Machine-learning estimates, not calculations

surrogate r2SCAN+rVV10 predicts that hexagonal VB2(10-12)/hexagonal Co(0001) has an ideal work of separation of 4.2 J m-2.